Values estimated by a neural network.

CsNa2Al5AsP5 (R-3, no. 148) by ML-r²SCAN+rVV10 -> effective mass of electrons 0.5 m₀
amorphous In47Se53 by ML-r2SCAN (remark: a learned potential made the glass) -> dielectric constant κ (static) 19